Within ML-r²SCAN+rVV10 with HSE06 band edges, C2/m TiO(001) on Pmna PdP2O6(010) (remark: this method failed a lab check) is found to have an electron Schottky barrier of 2.12 eV.
Within ML-r²SCAN+rVV10, a-Sb<sub>54</sub>Ge<sub>24</sub>Se<sub>22</sub> (remark: a learned potential made the glass) is found to have a Young modulus of 33.9 GPa.
Within ML-r²SCAN with HSE06 band edges, a Ti substitutional on Al in kappa-alumina (remark: further charges may be stable) is found to have an acceptor level (−1/0) above E<sub>v</sub> of 6.29 eV.
Within ML-DFT (PBEsol), the orthorhombic Sc<sub>2</sub>Zr<sub>2</sub>TaSi<sub>3</sub>(111) surface (space group Cmcm) is found to have a vacuum work function of 3.79 eV.
trigonal RaHoCu<sub>2</sub>As<sub>2</sub> (space group P-3m1) was studied in ML-r2SCAN meta-GGA, where its modulus of rigidity (G) equals 44.5 GPa.
a MoAl electrode on Al<sub>2</sub>O<sub>3</sub> was studied in ML-r2SCAN meta-GGA (remark: a learned potential made the glass; this method failed a lab check), where its Φ<sub>m</sub>,eff equals 3.80 eV.
Within ML-r²SCAN+rVV10, 1L-PdSe<sub>2</sub>/Ta<sub>2</sub>Se is found to have a work of adhesion W<sub>adh</sub> for rigid separation of 0.37 J/m2.
Within ML-r²SCAN with hybrid band edges, a Ta<sub>0.9</sub>Mg<sub>0.1</sub>O<sub>2.35</sub>/Si stack (remark: a learned potential made the glass; this method failed a lab check) is found to have a conduction band offset (insulator relative to the semiconductor) of 0.68 eV.